A fitted model's guesses (not simulated directly).

lithiophosphate-structured Li<sub>3</sub>PO<sub>4</sub>(110)–Ni(001) interface; ML-r2SCAN+rVV10 (remark: this method failed a lab check); ideal work of separation (W<sub>sep</sub>) 0.70 J/m²
calcite-structured MgCO<sub>3</sub>(10−14)–Pb(001) interface; ML-r2SCAN+rVV10 (remark: this method failed a lab check); ideal work of separation (W<sub>sep</sub>) 0.28 J/m²
X2 oxyorthosilicate-structured Y<sub>2</sub>SiO<sub>5</sub>(001)–TiN(001) interface; ML-r2SCAN+rVV10 (remark: this method failed a lab check); ideal work of separation (W<sub>sep</sub>) 1.10 J/m²
GeO<sub>2</sub>(0001) (quartz type)–CuZn(110) interface; ML-r2SCAN+rVV10 (remark: this method failed a lab check); ideal work of separation (W<sub>sep</sub>) 0.34 J/m²
Pt3Sn(111) on C-ended W2C(110) (ζ-Fe2N structure); ML-r2SCAN+rVV10 (remark: this method failed a lab check); ideal work of separation (W<sub>sep</sub>) 2.92 J/m²
anti-rutile-structured Ti<sub>2</sub>N(110)–RuAl(110) interface; ML-r2SCAN+rVV10 (remark: this method failed a lab check); ideal work of separation (W<sub>sep</sub>) 3.69 J/m²
Ni(001) on HfC(001) (rock salt structure); ML-r2SCAN+rVV10 (remark: this method failed a lab check); ideal work of separation (W<sub>sep</sub>) 3.36 J/m²
fluorite-structured CaF<sub>2</sub>(111)–Zn(0001) interface; ML-r2SCAN+rVV10 (remark: this method failed a lab check); ideal work of separation (W<sub>sep</sub>) 0.33 J/m²